# Properties predicted by machine learning (not simulated directly)

formula, symmetry, theory, result
monoclinic Ba₂InGeSb, P2₁/m, ML-r2SCAN+rVV10, unscreened plasma frequency 0.27 eV
Pt₃Pb/β-Ga₂O₃(100) Schottky junction, -, ML-r2SCAN meta-GGA, areal energy density of the interface 1.20 J/m2